Approximate values from a learned model.

[ML-r²SCAN] manganese zirconium nitride (Mn3ZrN3) [P63/mmc, No. 194]: bulk modulus = 153 GPa